1. Bi5Au3Cs2(110) surface in Ibam, orthorhombic: ML-r²SCAN+rVV10 surface energy per unit area 0.37 J/m^2
2. a-Ga20Ge31Te49: ML-r2SCAN (remark: a learned potential made the glass) ε(0) 21.1
3. C14H9N3O3 in P4mm, tetragonal: ML-HSE06 predicted energy gap 2.89 eV
4. La6Zn5Bi in Cmmm: ML-r2SCAN predicted energy gap 0.00 eV
5. Fm-3m BaF2(111) on Fd-3m Si(100), fit 3: ML-r²SCAN+rVV10 (remark: this method failed a lab check) work of interfacial separation 0.68 J/m^2
6. C6H4AgNO3 in P21/c, H vacancy: ML-HSE06 (remark: further charges may be stable) charge-state transition level (+/0) referenced to the VBM 0.42 eV
7. Rh(111) on WB(112) (α-MoB structure): ML-r²SCAN+rVV10 (remark: this method failed a lab check) work of separation (WoS) 4.86 J/m^2
8. I4/mmm Pr2O2Te(103) on R-3c Ga2O3(01-12): ML-r²SCAN+rVV10 with HSE06 band edges (remark: 4f levels left out) valence band offset of Pr2O2Te with respect to Ga2O3 3.05 eV
9. crystalline Ir3Au in contact with amorphous HfSiO4: ML-r2SCAN (remark: a learned potential made the glass) unrelaxed W_sep 0.66 J/m^2
10. Pd3Cu3Se4 in I-43d, cubic: ML-r2SCAN modulus of rigidity (G) 17.5 GPa
11. Ti in P63/mmc, hexagonal, dilute Sn solute: ML-r2SCAN solution energy E_sol (elemental solute reference) -1.10 eV
12. Hf3La in Pm-3m, cubic: ML-r2SCAN heat of formation 0.23 eV/atom